Neural-network predictions for real and hypothetical materials (not simulated directly):

With ML-r2SCAN meta-GGA, we obtain for a neutral C monovacancy in Rh3C in Pnma (μ_C at the C-rich limit) a defect formation energy of 0.3 eV. With ML-r2SCAN meta-GGA, we obtain for WGeCu14 in P4/mmm an energy of formation of 0.1 eV per atom.